Q: What does ML-DFT-r2SCAN give for Pd₂CuSr (Fm-3m)?
A: The mean interband ε2 from 800 to 2500 nm is 22.1.